Predictions of a model fitted to DFT for real and hypothetical materials:

Formula	Space group	Method	Remark	Result
P-31m Ta2N(10-10) on P43212 ZnP2(001)	-	ML-r2SCAN+rVV10	this method failed a lab check	W_sep 2.3 J m-2
ReSi/AlN (0001) interface	-	ML-r2SCAN with HSE06 band edges	this method failed a lab check	ΦBn 2.3 eV
CaCeSc3Al9N14	P1	ML-DFT-r2SCAN	-	enthalpy of formation -1.6 eV/atom
amorphous Ge44Ni28Hf23Ta5 oxide	-	ML-r2SCAN with HSE06's shift	a learned potential made the glass; this method failed a lab check	predicted optical band gap Eg from the Tauc plot 4.7 eV
amorphous niobium titanium oxide (Ti/(Nb+Ti) = 0.41)	-	ML-DFT-r2SCAN	a learned potential made the glass	static dielectric constant ε0 27
amorphous Sb50Sr50 oxynitride with 7% N	-	ML-DFT-r2SCAN	a learned potential made the glass	energy of formation -2.3 eV/atom
AuPaCl6	Pna2_1	ML-DFT-HSE06	-	optical dielectric constant 3.4
K3CdNi2F9	P21	ML-r2SCAN+U and HSE06	-	low-frequency dielectric constant 7